Neural-network predictions for real and hypothetical materials:

When Sc₃Cd₂In₇O₁₇ (No. 14) is calculated with an ML model of an optimally tuned hybrid with spin-orbit coupling, the estimated band gap is 3.61 eV. When β-Al0.5Ga1.5O3/β-In0.5Ga1.5O3 on β-Lu2O3(−201) is calculated with an ML model of a dielectric-dependent hybrid+SOC (remark: this method failed a lab check), the barrier height for electrons going from β-Al₀.₅Ga₁.₅O₃ to β-In₀.₅Ga₁.₅O₃ is -0.46 eV. When Sc₃In₃PdPtWSe₁₁ (No. 166) is calculated with ML-r2SCAN+rVV10, the rigidity modulus is 24.1 GPa. We ran ML-r2SCAN+rVV10 on a-Ga₀.₅₈P₀.₂₄Zn₀.₁₂Si₀.₀₆Ox (remark: a learned potential made the glass) and found that its modulus of elasticity is 78 GPa. We ran ML-HSE06 on CoO(OH) (Pm) and found that its high-frequency dielectric constant ε_∞ is 5.03. When the (0001) face of BaCaMg₂In₂ (No. 164) is calculated with ML-r2SCAN, the work function is 2.01 eV. We ran ML-r2SCAN on NaTlNb2O7 (Imma) and found that its ion-clamped dielectric constant (r²SCAN) is 5.65. We ran ML-r2SCAN+rVV10 on fcc Au(111) on trigonal CaMg₂N₂(101̄1) (remark: this method failed a lab check) and found that its separation work is 1.25 J/m². When P-3m1 Hf2N2S(01-11) on Fd-3m Gd2Sn2O7(110) is calculated with ML-r2SCAN+rVV10 (remark: this method failed a lab check), the separation work is 1.25 J/m². When tetragonal InGaP₂(100) [zincblende (110)] on tetragonal Bi₂OS₂(001) is calculated with ML-r2SCAN+rVV10 with HSE06 band edges, the barrier height for holes going from InGaP₂ to Bi₂OS₂ is 0.45 eV. We ran ML-r2SCAN+rVV10 on SnO₂(110) covered by Bi(0001) (remark: this method failed a lab check) and found that its ideal work of separation (W_sep) is 0.71 J/m². When the (0001) face of dysprosium (No. 194) is calculated with ML-r2SCAN, the work function is 3.45 eV. When a neutral vacancy on the Fe sublattice in Ti₃FeC₄ (No. 65) (Fe-rich limit) is calculated with ML-r2SCAN, the energy of formation is 2.36 eV. We ran ML-r2SCAN on a solid solution of mercury in cobalt at a temperature of 700 K and found that its Gibbs free energy of grain boundary segregation is -0.70 eV. When MgTiO₃(0001) covered by Pd(111) is calculated with ML-r2SCAN+rVV10 with HSE06 band edges, the electron injection barrier is 2.81 eV. We ran ML-r2SCAN+rVV10 on CaWO₄(112) covered by CuZn(110) (remark: this method failed a lab check) and found that its ideal work of separation (W_sep) is 0.54 J/m². We ran ML-r2SCAN on Y₃Nb₃Al₂Fe₈Rh₈ (No. 164) and found that its ΔE_f is -0.44 eV atom⁻¹. We ran ML-r2SCAN on Ag₃InGeO₅ (No. 2) and found that its m_e* is 0.35 mₑ. When KPrSiSe₄ (No. 4) is calculated with ML-r2SCAN, the ion-clamped dielectric constant (r²SCAN) is 5.01. When a-Al₀.₄₈Sc₀.₄₄Si₀.₀₈Ox is calculated with an ML model of a learned potential, the ρ_mass is 3.30 g/cm^3. When Si0.5625Ge0.4375/In0.0625Ga0.9375As0.625Sb0.375 on GaP(110) is calculated with ML-HSE06+SOC (remark: this method failed a lab check), the barrier height for electrons going from Si₀.₅₆₂₅Ge₀.₄₃₇₅ to In₀.₀₆₂₅Ga₀.₉₃₇₅As₀.₆₂₅Sb₀.₃₇₅ is 0.00 eV. We ran ML-r2SCAN on Eu3Ti2O5 (Immm) and found that its estimated band gap is 0.00 eV. When the (0001) surface of AuHfO2 (R-3m) is calculated with ML-RPBE, the adsorption energy of atomic hydrogen at the GGA-RPBE level is -0.40 eV. When Zr3Co2Y3 (P-62m) is calculated with ML-r2SCAN, the rigidity modulus is 28.0 GPa.